## amorphous Al0.38Si0.33La0.29O1.67
ML-r2SCAN+rVV10 results
remark: a learned potential made the glass
Young's modulus: 87 GPa

## AlSb/In0.75Al0.25As0.75Sb0.25 on GaSb(001)
ML-HSE06 with spin–orbit coupling results
remark: this method failed a lab check
hole barrier from the first layer into the second: 0.09 eV